Approximate values from a learned model for known or invented materials (not first-principles results)

formula  space group  theory  remark  result
GaSb/Zn0.4375Cd0.4375Mg0.125Se on GaAs0.6875Sb0.3125(001)  -  ML-HSE06 with spin–orbit coupling  this method failed a lab check  VBO (GaSb − Zn0.4375Cd0.4375Mg0.125Se) 1.85 eV
Y19Te9W2C9N3  R-3m  ML-r²SCAN+rVV10  -  enthalpy of formation -1.16 eV atom⁻¹
RbBaBi  P4/nmm  ML-r²SCAN  -  enthalpy of formation -0.88 eV atom⁻¹
orthorhombic OsP2(010) with a tetragonal ThOTe(001) overlayer  -  ML-r²SCAN+rVV10 with HSE06 band edges  -  VBO (ThOTe − OsP2) 0.50 eV
Ge impurity in Ni at T = 550 K  -  ML-r²SCAN  -  free energy of grain boundary segregation -0.38 eV
Sr0.5Pb0.5TiO3/NaSbO3 heterostructure, coherently strained to (001)-oriented SrSnO3  -  an ML model of a dielectric-dependent hybrid with spin–orbit coupling  this method failed a lab check  VBO (Sr0.5Pb0.5TiO3 − NaSbO3) 1.52 eV
NiGe2O5  Pa-3  ML-HSE  -  estimated E_gap 3.58 eV
amorphous In73Si15Hf12 oxide  -  ML-r²SCAN+rVV10  a learned potential made the glass  ρ 6.58 g/cm³
amorphous Si46Ta42Sc12 oxide  -  ML-r²SCAN  a learned potential made the glass  ΔEf -3.01 eV atom⁻¹
amorphous 40.2SiO2-14.9Ga2O3-26.4ZnO-18.4SnO2 (mol%)  -  ML-r²SCAN  a learned potential made the glass  εs 8.9
Ba5TeSe4  I4/m  ML-r²SCAN+rVV10  without LO-TO splitting  maximum zone-center phonon frequency (no LO-TO splitting) 142 cm⁻¹
Mg3Se2O  Cc  ML-r²SCAN+rVV10  -  isotropic average of the lattice thermal conductivity tensor at 300 K without isotopic disorder (phonon Boltzmann equation, r2SCAN meta-GGA) 9.0 W/(m K)